Estimates for ideal, clean interfaces

Pm-3m MgPd(100) on P6/mmm YCu5(10-10)
functional: estimated r2SCAN+rVV10
work of separation: 3.5 J/m²

Tc(10-11) on YTaO4(001)
functional: estimated r2SCAN+rVV10
remark: this method failed a lab check: work of separation
work of separation: 1.9 J/m²

TiO2(101) [P42/mnm] on NdGaO3(110)
functional: estimated r2SCAN+rVV10
work of separation: 1.9 J/m²

R-3c Ni3C(10-14) on Pa-3 PdSb2(110)
functional: estimated r2SCAN+rVV10
work of separation: 3.4 J/m²

Ba2Nb5O9(001) on Bi(01-12)
functional: estimated r2SCAN+rVV10
work of separation: 0.9 J/m²

PtGe2(110) on Cu2SnTe3(010)
functional: estimated r2SCAN+rVV10
work of separation: 0.7 J/m²

Tl(0001)/PbWO4(001) interface
functional: estimated r2SCAN+rVV10
remark: this method failed a lab check: a work of adhesion's change between two substrates
work of separation: 0.5 J/m²

CoGe(110) on Ni(100)
functional: estimated r2SCAN+rVV10
work of separation: 3.8 J/m²

YbIn(100) on ZnAs(001)
functional: estimated r2SCAN+rVV10
remark: this method failed a lab check: work of separation
work of separation: 1.6 J/m²

F-43m AlAs(110) on I41/a SrWO4(001)
functional: estimated r2SCAN+rVV10
work of separation: 0.9 J/m²

NbRuSb(110) on BP(110)
functional: estimated r2SCAN+rVV10
work of separation: 2.6 J/m²

RuS2(100) on CaZrO3(010)
functional: estimated r2SCAN+rVV10
work of separation: 1 J/m²

P6/mmm HfB2(10-11) on I-43m Pd16S7(110)
functional: estimated r2SCAN+rVV10
work of separation: 3.4 J/m²

ZrIr3(100) on LaPt2(110)
functional: estimated r2SCAN+rVV10
work of separation: 3.7 J/m²

Cu3Au(111)/Y-ended YB2(11−21) interface
functional: estimated r2SCAN+rVV10
remark: this method has passed no lab check, and failed one on pairs that react
work of separation: 2.3 J/m²

Pd4S(001) on Zr9S2(001)
functional: estimated r2SCAN+rVV10
work of separation: 5.3 J/m²

TaNi3(010) on PbS(110)
functional: estimated r2SCAN+rVV10
remark: this method failed a lab check: work of separation
work of separation: 2.4 J/m²

P63/mmc MoS2(0001) on I4/mmm Ba4Sb2O(001)
functional: estimated r2SCAN+rVV10
work of separation: 0.5 J/m²

Zr2Ni(101) on BaAl2Te4(100)
functional: estimated r2SCAN+rVV10
remark: this method failed a lab check: work of separation
work of separation: 1.9 J/m²

NbIr(101) on PbSb2O6(10-11)
functional: estimated r2SCAN+rVV10
remark: this method failed a lab check: work of separation
work of separation: 2.8 J/m²

ZrTe(10-10) on tetragonal YSi2(001)
functional: estimated r2SCAN+rVV10
work of separation: 1 J/m²

P63/mmc Mg(10-10) on Pnma YScO3(100)
functional: estimated r2SCAN+rVV10
remark: this method failed a lab check: work of separation
work of separation: 1.2 J/m²

NbB(010) on GaF3(01-12)
functional: estimated r2SCAN+rVV10
remark: this method failed a lab check: work of separation
work of separation: 2.5 J/m²

Pm-3m TmIn3(100) on Pm-3m LaZn(111)
functional: estimated r2SCAN+rVV10
work of separation: 2.1 J/m²